Approximate values from a learned model for materials that may not exist (not simulated directly)

Compound & Symmetry & System & Theory & Diffusion barrier [eV] \\
\hline
ZnS (zinc sulfide) & #186 & Zn vacancy migration, ion charge: 2, path: the easiest & ML-HSE06 on a learned potential's paths & 1.21 \\
Ir5Mg2GeB2 & #8 & interstitial Ir (Ir_i) diffusion, path: the easiest & ML-r²SCAN on a learned potential's paths & 0.67 \\
NiBr·H2O & #63 & H vacancy migration, ion charge: 1, path: the easiest & ML-r²SCAN on a learned potential's paths & 0.50 \\
SrMn2As2 & P-3m1 & As migration by the interstitial mechanism, path: the easiest & ML-r²SCAN+rVV10 on a learned potential's paths & 0.79 \\
Zr15WO32 & P21/c & Zr migration by the vacancy mechanism, charge: 2, path: the easiest & ML-r²SCAN on a learned potential's paths & 3.08 \\
K2Li2GeS4 & Fddd & Li migration by the vacancy mechanism, charge: 1, path: the easiest & ML-HSE06 on a learned potential's paths & 0.51 \\
PtCaH6 & #53 & H vacancy migration, ion charge: 2, path: the easiest & ML-HSE06 on a learned potential's paths & 0.37 \\
CrP4O12 & #2 & O vacancy migration, ion charge: -2, path: the easiest & ML-r²SCAN on a learned potential's paths & 0.88 \\
In7La24BO48 & #8 & interstitial B (B_i) diffusion, ion charge: 1, path: the easiest & ML-r²SCAN on a learned potential's paths & 1.44 \\
ErPt2 & P3 & Pt migration by the vacancy mechanism, path: the easiest & ML-r²SCAN on a learned potential's paths & 1.12 \\
Ra6ZrO8 & Fm-3m & Ra migration by the interstitial mechanism, charge: 2, path: the easiest & ML-HSE06 on a learned potential's paths & 1.20 \\
TiLaOSe2 & #12 & La vacancy migration, ion charge: 3, path: the easiest & ML-HSE06 on a learned potential's paths & 2.33 \\